Neural-network predictions for possibly hypothetical materials (not first-principles results).

Q: What does ML-r²SCAN give for a-La28Mg6Te66 (remark: a learned potential made the glass)?
A: The DC dielectric constant is 25.

Q: What does ML-r²SCAN give for amorphous 95.8HfO2·2.6B2O3·1.6Ta2O5 (remark: a learned potential made the glass)?
A: The DC dielectric constant is 19.

Q: What does ML-r²SCAN give for amorphous 52.7P2O5-39.7ZrO2-7.6SiO2 (mol%) (remark: a learned potential made the glass)?
A: The DC dielectric constant is 7.2.

Q: What does ML-r²SCAN give for amorphous Mo71Si18Sn11 oxynitride with 65% N (remark: a learned potential made the glass)?
A: The DC dielectric constant is 20.

Q: What does ML-r²SCAN give for amorphous In55Ga38Al7 oxide (remark: a learned potential made the glass)?
A: The DC dielectric constant is 14.

Task: estimate the ML-r²SCAN result for amorphous 64.4SiO2-14.9B2O3-20.7GeO2 (mol%) (remark: a learned potential made the glass).
Answer: DC dielectric constant 4.0

Task: estimate the ML-r²SCAN result for a-W89H11 (2.191 g/cm3) (remark: a learned potential made the glass).
Answer: DC dielectric constant 17

Q: What does ML-r²SCAN give for amorphous Sn67As22Sr11 oxide (remark: a learned potential made the glass)?
A: The DC dielectric constant is 13.

Task: estimate the ML-r²SCAN result for a-Si0.74Ta0.26O0.752N0.919 (remark: a learned potential made the glass).
Answer: DC dielectric constant 10

Task: estimate the ML-r²SCAN result for amorphous Sn51In36Zn13 oxide (remark: a learned potential made the glass).
Answer: DC dielectric constant 15

Q: What does ML-r²SCAN give for amorphous Nb52Al29La19 oxide (remark: a learned potential made the glass)?
A: The DC dielectric constant is 19.

Q: What does ML-r²SCAN give for a-Si0.62Al0.32Ba0.06O1.526N0.17 (remark: a learned potential made the glass)?
A: The DC dielectric constant is 6.1.

Task: estimate the ML-r²SCAN result for amorphous 47.1In2O3-32.4WO3-20.6SiO2 (mol%) (remark: a learned potential made the glass).
Answer: DC dielectric constant 14

Q: What does ML-r²SCAN give for amorphous Ge29As6Te65 (remark: a learned potential made the glass)?
A: The DC dielectric constant is 26.

Task: estimate the ML-r²SCAN result for amorphous 71.7Al2O3·17Nb2O5·11.3HfO2 (remark: a learned potential made the glass).
Answer: DC dielectric constant 12

Q: What does ML-r²SCAN give for amorphous Ba39Si31Zr30 oxynitride with 50% N (remark: a learned potential made the glass)?
A: The DC dielectric constant is 16.

Task: estimate the ML-r²SCAN result for a-Ta0.54Si0.36B0.1O1.252N0.645 (remark: a learned potential made the glass).
Answer: DC dielectric constant 13

Q: What does ML-r²SCAN give for amorphous 69.5Ta2O5·30.5SnO2 (remark: a learned potential made the glass)?
A: The DC dielectric constant is 18.

Task: estimate the ML-r²SCAN result for amorphous 64La2O3·36Al2O3 (remark: a learned potential made the glass).
Answer: DC dielectric constant 20

Task: estimate the ML-r²SCAN result for amorphous 51CaO-28ZrO2-21MgO (mol%) (remark: a learned potential made the glass).
Answer: DC dielectric constant 16

Q: What does ML-r²SCAN give for a-Ge5Sb71S24 (remark: a learned potential made the glass)?
A: The DC dielectric constant is 38.

Q: What does ML-r²SCAN give for amorphous Mg20Sn6Te50Se24 (remark: a learned potential made the glass)?
A: The DC dielectric constant is 22.

Task: estimate the ML-r²SCAN result for a-Ge5Sb22Se73 (remark: a learned potential made the glass).
Answer: DC dielectric constant 18

Q: What does ML-r²SCAN give for amorphous 42.2Al2O3-43.8SiO2-14.1P2O5 (mol%) (remark: a learned potential made the glass)?
A: The DC dielectric constant is 5.5.